# Neural-network predictions for materials that may not exist (not simulated directly)

With ML-r²SCAN, we obtain for LaTmGa5B2Ru2 [P6/mmm] a σ$_{abs}$/V for a small spherical nanoparticle in water at λ = 400–700 nm of 11.9 μm²/μm³. With ML-r²SCAN, we obtain for BaCa$_{6}$Mg$_{6}$ [Immm, #71] a σ$_{abs}$/V for a small spherical nanoparticle in water at λ = 400–700 nm of 47.9 μm²/μm³. Calculations on Lu$_{3}$Be$_{3}$AlFeNi$_{8}$ [P1, #1] with ML-r²SCAN yield a σ$_{abs}$/V for a small spherical nanoparticle in water at λ = 400–700 nm of 17.5 μm²/μm³. With ML-r²SCAN, we obtain for La$_{3}$Ir [Cmcm, #63] a σ$_{abs}$/V for a small spherical nanoparticle in water at λ = 400–700 nm of 19.7 μm²/μm³. Calculations on Pd5InGa [P4/mmm] with ML-r²SCAN yield a σ$_{abs}$/V for a small spherical nanoparticle in water at λ = 400–700 nm of 18.4 μm²/μm³. Calculations on La$_{2}$Mg$_{6}$Ge$_{3}$ [P$\bar{6}$2m, #189] with ML-r²SCAN yield a σ$_{abs}$/V for a small spherical nanoparticle in water at λ = 400–700 nm of 11.8 μm²/μm³. With ML-r²SCAN, we obtain for CeRhAl [Pnma] a σ$_{abs}$/V for a small spherical nanoparticle in water at λ = 400–700 nm of 13.4 μm²/μm³. With ML-r²SCAN, we obtain for ScIr2Si2 [I4/mmm] a σ$_{abs}$/V for a small spherical nanoparticle in water at λ = 400–700 nm of 16.2 μm²/μm³. With ML-r²SCAN, we obtain for ZnSbGe$_{2}$ [C2/m, #12] a σ$_{abs}$/V for a small spherical nanoparticle in water at λ = 400–700 nm of 9.1 μm²/μm³. With ML-r²SCAN, we obtain for Ba$_{2}$Ga$_{2}$Si$_{2}$Pt$_{5}$ [C2/m, #12] a σ$_{abs}$/V for a small spherical nanoparticle in water at λ = 400–700 nm of 21.8 μm²/μm³. Calculations on Ca$_{8}$B$_{3}$In$_{4}$N$_{5}$ [Immm, #71] with ML-r²SCAN+rVV10 yield a σ$_{abs}$/V for a small spherical nanoparticle in water at λ = 400–700 nm of 20.2 μm²/μm³. With ML-r²SCAN, we obtain for Ni$_{3}$InSn$_{2}$ [P6/mmm, #191] a σ$_{abs}$/V for a small spherical nanoparticle in water at λ = 400–700 nm of 18.1 μm²/μm³. Calculations on La$_{3}$YGaFeRh$_{2}$ [P4mm, #99] with ML-r²SCAN yield a σ$_{abs}$/V for a small spherical nanoparticle in water at λ = 400–700 nm of 15.6 μm²/μm³. With ML-r²SCAN, we obtain for MgSc$_{2}$Si$_{9}$Ni$_{9}$Sn$_{3}$ [P4mm, #99] a σ$_{abs}$/V for a small spherical nanoparticle in water at λ = 400–700 nm of 13.3 μm²/μm³. Calculations on BaC7 [Cmmm] with ML-r²SCAN yield a σ$_{abs}$/V for a small spherical nanoparticle in water at λ = 400–700 nm of 45.7 μm²/μm³. Calculations on Ta$_{2}$WTi [P4/mmm, #123] with ML-r²SCAN yield a σ$_{abs}$/V for a small spherical nanoparticle in water at λ = 400–700 nm of 13.8 μm²/μm³.